Compound & Symmetry & Case & Functional & Remark & Transition level above valence band (0/-1) [eV] \\
\hline
Nb$_2$PS$_{10}$ & P2$_1$2$_1$2 & S-site N & ML-r2SCAN+rVV10 with HSE06 band edges & further charges may be stable & 0.94 \\
YF$_3$ & P$\bar{3}$c1 & Y-site Ca & ML-r2SCAN with HSE06 band edges & further charges may be stable & 2.09 \\
Mg$_2$AgBTe$_3$S & Cc & Ag vacancy & ML-r2SCAN+rVV10 with HSE06 band edges & further charges may be stable & 0.20 \\
Ca$_2$BiO$_2$(AsO$_4$) & Cmc2$_1$ & Bi-site Pb & ML-r2SCAN with HSE06 band edges & further charges may be stable & 1.58 \\
Ba$_2$Zr$_7$O$_{16}$ & R$\bar{3}$ & Zr-site Nb & ML-DD-RSH-CAM & further charges may be stable & 5.39 \\
GeAsSe & Pnna & Se-site Br & ML-r2SCAN+rVV10 with HSE06 band edges & further charges may be stable & 1.58 \\
SrMg5As4 & P-3m1 & Li on Sr's site & ML-HSE06 & further charges may be stable & 0.00 \\
Ag$_6$Se$_2$S & P4$_2$/mnm & Ag-site Cd & ML-r2SCAN+rVV10 with HSE06 band edges & further charges may be stable & 0.96 \\
YMo2SbO9 & C2/c & Cr on Mo's site & ML-r2SCAN with HSE06 band edges & further charges may be stable & 2.91 \\
KSbS$_2$ & C2/c & S antisite on the Sb site & ML-r2SCAN with HSE06 band edges & further charges may be stable & 0.70 \\
CuSnO3 & R-3 & Ga on O's site & ML-HSE06 & further charges may be stable & 2.47 \\
MoO$_2$ & P6$_3$/mmc & O vacancy & ML-r2SCAN+rVV10 with HSE06 band edges & further charges may be stable & 1.28 \\
CdTe & F-43m & Li on Cd's site & ML-HSE06 & further charges may be stable & 0.06 \\
Li$_4$OCl$_2$ & I4/mmm & H interstitial defect & ML-HSE06 & further charges may be stable & 4.09 \\
Ga$_7$TcSi$_8$O$_{28}$ & P2 & O vacancy & ML-r2SCAN with HSE06 band edges & further charges may be stable & 2.62 \\
GaAlN2 & P3m1 & Ni on Ga's site & ML-HSE06 & further charges may be stable & 1.90 \\